ML estimates for materials that may not exist (not simulated directly).

At the ML-HSE06+SOC level, the In<sub>0.25</sub>Al<sub>0.4375</sub>Ga<sub>0.3125</sub>Sb/InAs<sub>1−x</sub>P<sub>x</sub> (x = 0.6875) heterojunction grown on AlAs<sub>0.375</sub>Sb<sub>0.625</sub>(001) (remark: this method failed a lab check) shows a hole barrier from the first layer into the second of 0.9 eV.